Compound & Symmetry & Method & Result \\
\hline
Hg₂TiO₄ & P4₃22, #95 & ML-DD-r2SCANH with spin-orbit coupling & predicted energy gap 2.8 eV \\
La10HfSn & Cm & ML-DFT (r2SCAN) & plasma frequency ωp 2.0 eV \\